Values estimated by a neural network for possibly hypothetical materials

With ML-r²SCAN+U, we obtain for tetragonal VNiO$_{4}$ (I4$_{1}$md, #109) a predicted dE_g/d ln V of -1.5 eV.
Calculations on tetragonal NaMoO$_{5}$AsF (P4/nmm, #129) with ML-r²SCAN+U yield a predicted dE_g/d ln V of 0.4 eV.
Calculations on tetragonal InYO$_{4}$ (I4$_{1}$/a, #88) with ML-r²SCAN+U yield a predicted dE_g/d ln V of -4.7 eV.
Calculations on BaTe3S4 (Pm) with ML-r²SCAN+rVV10 yield a predicted dE_g/d ln V of 2.0 eV.
With ML-r²SCAN+rVV10, we obtain for monoclinic SnMgSi$_{2}$S$_{6}$ (C2/c, #15) a predicted dE_g/d ln V of 1.7 eV.
Calculations on monoclinic Zr$_{2}$TiCa$_{3}$N$_{6}$ (C2/m, #12) with ML-DFT-r2SCAN yield a predicted dE_g/d ln V of 1.1 eV.
Calculations on rhombohedral NiFeZr$_{2}$Sb$_{2}$ (R3m, #160) with ML-r²SCAN+rVV10 yield a predicted dE_g/d ln V of -0.5 eV.
Calculations on trigonal FeBa$_{2}$KGe$_{2}$O$_{8}$ (P$\bar{3}$m1, #164) with ML-r²SCAN+U yield a predicted dE_g/d ln V of -0.9 eV.